| Formula | Method | Remark | Work of separation per unit area [J/m²] |
|---|---|---|---|
| In(110) [I4/mmm]/CuAlTe₂(001) [I4̄2d] stack | ML-r2SCAN+rVV10 | this method failed a lab check | 0.8 |
| Li₂S(110) [Fm3̄m]/In₄Sn₃O₁₂(001) [P1̄] stack, coincidence cell 2 | ML-r2SCAN+rVV10 | this method failed a lab check | 1.3 |
| P-3m1 CaMg2N2(0001) on F-43m BeSe(110) | ML-r2SCAN+rVV10 | this method failed a lab check | 0.4 |
| Ti(101̄0) [P6₃/mmc]/GaP(110) [F4̄3m] stack | ML-r2SCAN+rVV10 | this method failed a lab check | 3.3 |